Estimates, from a fitted model

For each compound: ML-estimated fundamental band gap [eV]; ML-estimated bulk modulus B [GPa]; ML-estimated Debye temperature θ_D [kelvin]; ML-estimated hardness [GPa]
LaAgGeS4, 2.85, 46.5, 248, 2.6
CdTeAs0.0005Sb0.0095, 1.47, 40.9, 159, 0.64
P-43m Cu3VLiS4, 1.74, 45.7, 299, 3.3
CsTa3Te1.7Se0.3O12, 3.85, 76, 303, 5.6
Cd2CrSbO6, 2.21, 187, 451, 9
Ce2K2Sb2Se9, 1.24, 24.7, 177, 1.5
AsSRh, 1.32, 157, 430, 12
V2Pd1.2Pb2.8S6O21, 2.37, 39.6, 280, 2.9
rubidium lead trichloride (RbPbCl3), 3.19, 20.0, 150, 0.39
Na2(N3)I, 4.50, 19.1, 228, 0.8
Cmcm Ca3Ir0.99Fe0.01N3, 0.56, 98, 374, 6.7
Ag2Zr2Ge2S11, 2.01, 41.8, 252, 2.8
Cs0.03K2.97Sb, 1.10, 13.6, 174, 0.59
Cs2Cd0.2Hg5.8S7, 1.64, 36.8, 147, 0.8
Rb2GeTe3, 1.20, 13.1, 125, 1.0
SnSe0.5Te0.5, 0.42, 38.6, 181, 0.8
Hg2H14Te1.95Mo0.05O14, 3.78, 24.7, 236, 1.1
Al0.4Ga0.6Sb, 1.12, 58, 278, 4.1
NiSr2C6N6S6, 3.13, 20.8, 247, 2.3
CuSiSe2, 2.26, 60, 247, 3.2
CaSr2SO6, 5.55, 106, 460, 5.3
RbCdB2.55Fe0.45O6, 2.84, 64, 364, 5.3
Bi4HgSnCu2Se10, 0.62, 41.2, 166, 1.3
Cd0.15Zn0.85Te, 2.14, 48.4, 210, 1.2
FeSi0.51Ge0.49, 0.11, 164, 506, 8
Cu6AsSe5Br, 1.17, 58, 221, 1.6
Na2Zn3Te1.6S2.4, 2.64, 36.9, 228, 1.4
Yb3TbS6, 1.75, 77, 269, 3.1
P6_3/m GdH3S3, 3.52, 35.9, 280, 1.8
Rb1.99Na0.01SrSnS4, 3.18, 22.6, 195, 1.3
WErN3, 1.86, 127, 359, 9
HoB0.4Fe0.6O3, 2.35, 184, 462, 10